Machine-learning estimates, not calculations

Task: estimate the ML-estimated HSE06 result for Zr at a site normally held by Zn adjacent to C substituting for O in wurtzite ZnO.
Answer: association energy for C_O(-1) + Zr_Zn(+2) → C_O–Zr_Zn(+1) 1.44 eV

Task: estimate the ML-estimated HSE06 result for substitutional Ca on the Hf site directly beside P occupying one O site in monoclinic HfO2 in P21/c (remark: shallow levels aren't counted).
Answer: transition level above valence band (+1/-1) 2.96 eV

Q: What does surrogate HSE06 give for the nearest-neighbour configuration of B on the Al sublattice and the F-on-O substitution in corundum (Al2O3)?
A: The binding energy in the neutral charge state is 1.93 eV.

Q: What does ML-estimated r2SCAN give for interstitially diffusing Si in charge state 0 in Ga2O3 in C2/m (β-phase)?
A: The diffusion barrier is 0.59 eV.

Task: estimate the ML-predicted HSE06 result for a nearest-neighbor pair of an O vacancy and Ca in place of one Hf atom in Hf0.5Zr0.5O2 in hafnia's polar orthorhombic form, with Hf and Zr in alternate (001) planes (remark: shallow levels aren't counted).
Answer: thermodynamic 0/-1 level above the valence band 4.25 eV

Q: What does ML-estimated hybrid DFT (HSE06) give for a pair made of a Ti atom occupying a Si lattice site and an interstitial vanadium atom in 4H-SiC in No. 186 (remark: shallow levels aren't counted)?
A: The (0/-) level's depth below the conduction band minimum is 0.46 eV.

Q: What does ML-estimated HSE06 give for a Ta atom occupying a Ga site next to a Co_i interstitial in ZB GaAs (remark: shallow levels aren't counted)?
A: The thermodynamic +2/+1 level above the valence band is 0.48 eV.

Q: What does ML-predicted HSE06 give for the Te_O-K_i pair in hexagonal La2O3 (remark: shallow levels aren't counted)?
A: The +1/-1 ionization level above the VBM is 4.99 eV.

Q: What does ML-predicted r2SCAN give for mobile interstitial B in the +3 charge state in rutile GeO2?
A: The diffusion barrier is 1.04 eV.

Q: What does surrogate HSE06 give for the nearest-neighbour configuration of substitutional Mg on the Al site and one Cl atom in an interstitial position in wurtzite AlN?
A: The pair binding energy at total charge +1 is 0.78 eV.

Q: What does surrogate r2SCAN give for the Cd_Si-V_Si pair with charge 0 in Si in Fd-3m (diamond-cubic)?
A: The activation energy for migration is 1.82 eV.

Q: What does surrogate HSE06 give for the F_N-Se_N complex in BN in F-43m?
A: The reaction energy gain for F_N(-2) + Se_N(+1) → F_N–Se_N(-1) is 2.57 eV.